Neural-network predictions for known or invented materials

[ML-r2SCAN meta-GGA] LaAgZnTeO6 (P21): predicted least direct gap with spin-orbit coupling = 1.73 eV
[ML-r2SCAN+rVV10] Tl2Sc2Ti3O10 (I4/mmm): predicted least direct gap with spin-orbit coupling = 2.52 eV
[ML-GW (G0W0 from r2SCAN)] BaCaF4 (Cmc21): predicted least direct gap with spin-orbit coupling = 9.07 eV
[ML-r2SCAN+rVV10] Rb3TaTeSe3 (Pm-3m): predicted least direct gap with spin-orbit coupling = 2.10 eV
[ML-HSE06 hybrid DFT] K2TeSe3 (Pnma): predicted least direct gap with spin-orbit coupling = 2.27 eV
[ML-HSE06 hybrid DFT] FrK2Cs3As2 (R3c): predicted least direct gap with spin-orbit coupling = 0.73 eV
[ML-GW (G0W0 from r2SCAN)] K4Ce3ScS8 (P1): predicted least direct gap with spin-orbit coupling = 2.01 eV
[ML-HSE06 hybrid DFT] Se6H8IAs3O2 (P-1): predicted least direct gap with spin-orbit coupling = 2.46 eV
[ML-HSE06 hybrid DFT] Hf(SeO3)2 (R3): predicted least direct gap with spin-orbit coupling = 5.59 eV
[ML-GW (G0W0 from r2SCAN)] Mn2O2(SeO4) (Ccce): predicted least direct gap with spin-orbit coupling = 1.86 eV
[ML-r2SCAN+rVV10] KLiAlTlBr6 (P-3m1): predicted least direct gap with spin-orbit coupling = 3.93 eV
[ML-HSE06 hybrid DFT] Li6AlCl9 (Pmm2): predicted least direct gap with spin-orbit coupling = 6.70 eV